Estimated by a model fitted to DFT

## cubic ScPd3(111)/rhombohedral NiS(10-11) interface
ML-predicted r2SCAN+rVV10 results
work of interfacial separation: 2.51 J m⁻²

## fcc Pt(100)/cubic SnF3(100) interface
ML-predicted r2SCAN+rVV10 results
remark: this method failed a lab check: work of separation
work of interfacial separation: 0.5 J m⁻²

## β-Ta2N(11-2-1)/CsCl-type PrCd(111) interface
ML-predicted r2SCAN+rVV10 results
work of interfacial separation: 2.71 J m⁻²

## hexagonal Sc5Ge3(10-10)/perovskite NdScO3(001) interface
ML-predicted r2SCAN+rVV10 results
remark: this method failed a lab check: work of separation
work of interfacial separation: 2.31 J m⁻²

## Re(0001)/SiO2(111) (α-cristobalite type) interface
ML-predicted r2SCAN+rVV10 results
remark: this method failed a lab check: a work of adhesion's change between two substrates
work of separation (WoS): 1 J m⁻²

## tetragonal BaWO4(001)/orthorhombic Sr2Sn(001) interface
ML-predicted r2SCAN+rVV10 results
work of interfacial separation: 0.71 J m⁻²

## orthorhombic Ge2ON2(100)/tetragonal Cs2HgO2(110) interface
ML-predicted r2SCAN+rVV10 results
work of interfacial separation: 0.87 J m⁻²

## hcp Os(10-10)/tetragonal Ba2ZnN2(001) interface
ML-predicted r2SCAN+rVV10 results
remark: this method failed a lab check: work of separation
work of interfacial separation: 2.87 J m⁻²

## cubic Mo3Ga(110)/γ′-Cu3Al(100) interface
ML-predicted r2SCAN+rVV10 results
work of interfacial separation: 4.08 J m⁻²

## orthorhombic FeB(210)/cubic CoGa(110) interface
ML-predicted r2SCAN+rVV10 results
work of interfacial separation: 3.3 J m⁻²

## antiperovskite Ti3AlN(110)/tetragonal TiAl(110) interface
ML-predicted r2SCAN+rVV10 results
work of interfacial separation: 3.42 J m⁻²

## orthorhombic HfSi(001)/tetragonal Bi2O2Te(112) interface
ML-predicted r2SCAN+rVV10 results
remark: this method failed a lab check: work of separation
work of interfacial separation: 1.87 J m⁻²

## L12 Ni3Si(100)/tetragonal CoPt(001) interface
ML-predicted r2SCAN+rVV10 results
work of interfacial separation: 4.5 J m⁻²

## TaN(11-20) (P-6m2)/CaCu5-type YCo5(0001) interface
ML-predicted r2SCAN+rVV10 results
work of interfacial separation: 4.04 J m⁻²

## monoclinic Ir4Si5(10-1)/monoclinic PrCuS2(001) interface
ML-predicted r2SCAN+rVV10 results
remark: this method failed a lab check: work of separation
work of interfacial separation: 1.43 J m⁻²

## cubic CoAl(100)/orthorhombic Ir2Si(001) interface
ML-predicted r2SCAN+rVV10 results
work of interfacial separation: 4.72 J m⁻²

## trigonal IrGe4(10-11)/cubic NbC(100) interface
ML-predicted r2SCAN+rVV10 results
work of interfacial separation: 1.8 J m⁻²

## tetragonal TaTe4(110)/cubic KBr(110) interface
ML-predicted r2SCAN+rVV10 results
remark: this method failed a lab check: work of separation
work of interfacial separation: 0.21 J m⁻²

## hexagonal MoS2(0001)/orthorhombic AlInN2(100) [wurtzite (11-20)] interface
ML-predicted r2SCAN+rVV10 results
work of interfacial separation: 0.46 J m⁻²

## hexagonal Hf(10-11)/cubic ZnSe(100) interface
ML-predicted r2SCAN+rVV10 results
remark: this method failed a lab check: work of separation
work of interfacial separation: 2.34 J m⁻²

## orthorhombic TiGe2(111)/cubic FeRh(100) interface
ML-predicted r2SCAN+rVV10 results
work of interfacial separation: 3.04 J m⁻²

## hexagonal Mg(10-11)/P-AuBr(001) interface
ML-predicted r2SCAN+rVV10 results
remark: this method failed a lab check: work of separation
work of interfacial separation: 0.78 J m⁻²

## TiN(001) on Ta-ended TaN(10−11) (tungsten carbide structure)
ML-predicted r2SCAN+rVV10 results
remark: this method has passed no lab check, and failed one on pairs that react
work of separation (WoS): 2.73 J m⁻²

## Hf(0001) on Ca-ended CaTiO3(010) (orthorhombic perovskite structure)
ML-predicted r2SCAN+rVV10 results
remark: this method failed a lab check: a work of adhesion's change between two substrates
work of separation (WoS): 1.56 J m⁻²

## Pm-3m HfRu(110) on R-3 BiI3(01-12)
ML-predicted r2SCAN+rVV10 results
remark: this method failed a lab check: work of separation
work of interfacial separation: 1.85 J m⁻²

## hexagonal Zr(10-10)/C15 LuIr2(110) interface
ML-predicted r2SCAN+rVV10 results
work of interfacial separation: 4.78 J m⁻²

## Pm-3m KMgH3(110) on Pnma LaRhO3(100)
ML-predicted r2SCAN+rVV10 results
work of interfacial separation: 3.02 J m⁻²

## cubic CdSe(100)/cubic KZnF3(100) interface
ML-predicted r2SCAN+rVV10 results
work of interfacial separation: 0.55 J m⁻²

## P63/mmc TaS2(0001) on Fm-3m Rb2TeCl6(111)
ML-predicted r2SCAN+rVV10 results
remark: this method failed a lab check: work of separation
work of interfacial separation: 0.22 J m⁻²

## tetragonal Ti2N(110)/β-Mn-type Mo3Al2C(100) interface
ML-predicted r2SCAN+rVV10 results
work of interfacial separation: 4.83 J m⁻²

## cubic Fe(100)/tetragonal CuGaS2(110) interface
ML-predicted r2SCAN+rVV10 results
remark: this method failed a lab check: work of separation
work of interfacial separation: 1.91 J m⁻²

## monoclinic Sr2Ru3O10(10-1)/rhombohedral LiCoO2(10-14) interface
ML-predicted r2SCAN+rVV10 results
remark: this method failed a lab check: work of separation
work of interfacial separation: 1.77 J m⁻²